Machine-learning estimates, not calculations

ML-estimated r2SCAN+rVV10 gives tetragonal Hf₅Te₄(100) deposited on rhombohedral LaAlO₃(11-20) (remark: this method failed a lab check: work of separation) a work of separation (WoS) of 0.75 J m⁻².
ML-estimated r2SCAN+rVV10 predicts that β-Mo₂N(001) deposited on cubic PbSe(110) (remark: this method failed a lab check: work of separation) has a work of separation (WoS) of 1.56 J m⁻².
ML-estimated r2SCAN+rVV10 predicts that CuAu(101) on a Si-terminated A15-type V₃Si(111) substrate (remark: this method has passed no lab check, and failed one on pairs that react) has an interfacial cleavage energy of 3.13 J m⁻².
ML-estimated r2SCAN+rVV10 gives orthorhombic GdAlO₃(100) deposited on cubic ZnS(110) a work of separation (WoS) of 1.52 J m⁻².
ML-estimated r2SCAN+rVV10 predicts that half-Heusler VFeSb(100) deposited on orthorhombic PdS₂(001) has a work of separation (WoS) of 1.5 J m⁻².
ML-estimated r2SCAN+rVV10 predicts that tetragonal CuAu(101) deposited on monoclinic As₂Se₃(010) (remark: this method failed a lab check: work of separation) has a work of separation (WoS) of 0.74 J m⁻².
ML-estimated r2SCAN+rVV10 predicts that fcc Au(111) deposited on cubic La(111) has a work of separation (WoS) of 2.93 J m⁻².
ML-estimated r2SCAN+rVV10 gives rock-salt PaN(111) deposited on B2 VTc(110) a work of separation (WoS) of 4.35 J m⁻².